{"compound": "SiPt7C8", "space_group": "R-3m", "method": "ML-PBEsol", "resistivity at 300 K [μΩ cm]": 19.4}